A fitted model's guesses for real and hypothetical materials (not simulated directly):

ML-r²SCAN+rVV10 with HSE06 band edges gives a film of hexagonal ScB2(10-11) on trigonal SnS2(0001) (remark: this method failed a lab check) a Schottky barrier height for electrons of 0.6 eV.
ML-r²SCAN+rVV10 with HSE06 band edges predicts that P-6m2 WN(0001) on Fm-3m MgS(100) (remark: this method failed a lab check) has a Schottky barrier height for electrons of 0.4 eV.
ML-r²SCAN+rVV10 with HSE06 band edges predicts that a film of hexagonal AlB2(0001) on trigonal BaMg2P2(0001) (remark: this method failed a lab check) has a Schottky barrier height for electrons of 0.9 eV.
ML-r²SCAN+rVV10 with HSE06 band edges predicts that a film of B2 PrMg(110) on orthorhombic GaO2H(100) (remark: this method failed a lab check; 4f levels left out) has a Schottky barrier height for electrons of 0.4 eV.
ML-r²SCAN+rVV10 with HSE06 band edges predicts that a film of trigonal Ag2F(01-11) on hexagonal BN(0001) (remark: this method failed a lab check) has a Schottky barrier height for electrons of 3.0 eV.
ML-r²SCAN+rVV10 with HSE06 band edges gives a film of rock-salt HoAs(100) on orthorhombic PtO2(110) (remark: this method failed a lab check; 4f levels left out) a Schottky barrier height for electrons of 0.9 eV.
ML-r²SCAN+rVV10 with HSE06 band edges gives a film of orthorhombic PtSi(100) on tetragonal MgF2(100) (remark: this method failed a lab check) a Schottky barrier height for electrons of 2.9 eV.
ML-r²SCAN+rVV10 with HSE06 band edges gives a film of AlB2-type ThNi2(10-11) on trigonal BaSb2O6(10-11) (remark: this method failed a lab check) a Schottky barrier height for electrons of 0.3 eV.